Estimated by a model fitted to DFT

surrogate HSE06 gives interstitial Cu next to interstitial F in monoclinic HfO2 (space group P21/c) an E$_{bind}$ ((Cu$_{i}$–F$_{i}$)$^{2-}$ from Cu$_{i}^{1-}$ + F$_{i}^{1-}$, energy released on pairing) of 0.22 eV.